Surrogate-model predictions (not calculations):

Calculations on the ZnSSe (81.25% Se)–GaAsP (43.75% P) heterointerface on a (001) GaAs0.125P0.875 substrate with ML-HSE06+SOC (remark: this method failed a lab check) yield a VBO (ZnS0.1875Se0.8125 − GaAs0.5625P0.4375) of -0.77 eV.
With ML-HSE06+SOC, we obtain for the In0.875Al0.125As0.3125P0.6875–AlGaSb (31.25% Al) heterointerface on a (001) InP substrate (remark: this method failed a lab check) a VBO (In0.875Al0.125As0.3125P0.6875 − Al0.3125Ga0.6875Sb) of -1.06 eV.
Calculations on the AlN–InAlN (25% In) heterointerface on a (0001) In0.1875Al0.8125N substrate with ML-HSE06+SOC (remark: this method failed a lab check) yield a VBO (AlN − In0.25Al0.75N) of -0.35 eV.
Calculations on the GaAs–GaAsP (93.75% P) heterointerface on a (001) GaAs substrate with ML-HSE06+SOC (remark: this method failed a lab check) yield a VBO (GaAs − GaAs0.0625P0.9375) of 0.25 eV.
Calculations on Si0.46875Ge0.5Sn0.03125/InP on InP(001) with ML-HSE06+SOC (remark: this method failed a lab check) yield a VBO (Si0.46875Ge0.5Sn0.03125 − InP) of 0.76 eV.
With ML-HSE06+SOC, we obtain for the SiGe (50% Ge)–AlAsP (31.25% P) heterointerface on a (001) Si substrate (remark: this method failed a lab check) a VBO (Si0.5Ge0.5 − AlAs0.6875P0.3125) of 0.81 eV.
With ML-HSE06+SOC, we obtain for the InAsSb (18.75% Sb)–In0.8125Al0.1875As0.75P0.25 heterointerface on a (001) GaSb substrate (remark: this method failed a lab check) a VBO (InAs0.8125Sb0.1875 − In0.8125Al0.1875As0.75P0.25) of 0.29 eV.
Calculations on the GaAsP (18.75% P)–GaAs heterointerface on a (110) GaP substrate with ML-HSE06+SOC (remark: this method failed a lab check) yield a VBO (GaAs0.8125P0.1875 − GaAs) of -0.12 eV.
Calculations on the AlGaSb (6.25% Al)–In0.375Ga0.625As0.375Sb0.625 heterointerface on a (110) InAs substrate with ML-HSE06+SOC (remark: this method failed a lab check) yield a VBO (Al0.0625Ga0.9375Sb − In0.375Ga0.625As0.375Sb0.625) of 0.14 eV.
Calculations on the Ge–Hg0.1875Zn0.5625Mg0.25S heterointerface on a (001) GaAs substrate with ML-HSE06+SOC (remark: this method failed a lab check) yield a VBO (Ge − Hg0.1875Zn0.5625Mg0.25S) of 1.96 eV.
Calculations on the SiSn (6.25% Sn)–SiSn (12.5% Sn) heterointerface on a (001) Si0.5Ge0.5 substrate with ML-HSE06+SOC (remark: this method failed a lab check) yield a VBO (Si0.9375Sn0.0625 − Si0.875Sn0.125) of -0.16 eV.
With ML-HSE06+SOC, we obtain for GaAs0.625P0.375/Zn0.875Mg0.125Se on GaAs(110) (remark: this method failed a lab check) a VBO (GaAs0.625P0.375 − Zn0.875Mg0.125Se) of 0.93 eV.
Calculations on the Hg0.625Mg0.375Se0.125Te0.875–MgTe heterointerface on a (001) Cd0.4375Mg0.5625Te substrate with ML-HSE06+SOC (remark: this method failed a lab check) yield a VBO (Hg0.625Mg0.375Se0.125Te0.875 − MgTe) of 0.73 eV.
With ML-HSE06+SOC, we obtain for the InAlAs (81.25% In)–InAlP (75% In) heterointerface on a (001) In0.81Al0.19As substrate (remark: this method failed a lab check) a VBO (In0.8125Al0.1875As − In0.75Al0.25P) of 0.27 eV.
With ML-HSE06+SOC, we obtain for GaSb/MgS0.5625Te0.4375 on GaSb(001) (remark: this method failed a lab check) a VBO (GaSb − MgS0.5625Te0.4375) of 1.69 eV.
Calculations on the InAsP (62.5% P)–MgSe heterointerface on a (001) InP substrate with ML-HSE06+SOC (remark: this method failed a lab check) yield a VBO (InAs0.375P0.625 − MgSe) of 1.61 eV.